formula  functional  remark  interfacial work of separation [J/m2]
Ni(001)/LaInO₃(100)  ML-r2SCAN+rVV10  this method failed a lab check  2.08